Estimates for ideal, clean interfaces

| Crystal | Functional | Remark | Interface separation energy [J/m²] |
|---|---|---|---|
| Ti2AlC(0001) (P63/mmc) on MnO2(101) (P42/mnm) | ML-estimated r2SCAN+rVV10 | this method failed a lab check: work of separation | 6.1 |
| CdSe(110) (F-43m) on CuGaSe2(101) (I-42d) | ML-estimated r2SCAN+rVV10 | - | 0.6 |
| Ir3Ge7(100) (Im-3m) on TaAs2(10-1) (C2/m) | ML-estimated r2SCAN+rVV10 | - | 1.7 |
| P6/mmm ThNi2(10-10) on Fm-3m K2S(110) | ML-estimated r2SCAN+rVV10 | this method failed a lab check: work of separation | 1.1 |
| VN(100) (Fm-3m) on Zn(0001) (P63/mmc) | ML-estimated r2SCAN+rVV10 | - | 1.1 |
| Pm-3m ScPt(111) on P4/mmm TiAl(001) | ML-estimated r2SCAN+rVV10 | - | 3.7 |
| TmAu(100) (Pm-3m) on Co2MnGe(100) (Fm-3m) | ML-estimated r2SCAN+rVV10 | - | 3.8 |
| RhSi(100) (P213) on BaS(100) (Fm-3m) | ML-estimated r2SCAN+rVV10 | this method failed a lab check: work of separation | 1.4 |
| RbHoS2(0001) (R-3m) on Ta3N5(001) (Cmcm) | ML-estimated r2SCAN+rVV10 | - | 0.5 |
| Ni3Ge(100) (Pm-3m) on CrSb(0001) (P63/mmc) | ML-estimated r2SCAN+rVV10 | - | 3.3 |
| NiSi2(111) (Fm-3m) on BiVO4(11-1) (C2/c) | ML-estimated r2SCAN+rVV10 | this method failed a lab check: work of separation | 1.1 |
| Pm-3m HfRu(100) on Cmcm Pd3Te2(110) | ML-estimated r2SCAN+rVV10 | - | 4.2 |